Estimated by a model fitted to DFT

Within surrogate DFT-HSE06, C on Ga's site next to Li on Ga's site in β-Ga2O3 (C2/m) is found to have a binding energy (positive if they attract) (between neutral defects) of 4.2 eV.
The iodine-scandium pair (I_O–Sc_Hf) in HfO2 (Pca2_1) was studied in surrogate DFT-HSE06, where its binding energy (positive if they attract) (I_O(-1) + Sc_Hf(-1) → I_O–Sc_Hf(-2)) equals 0.38 eV.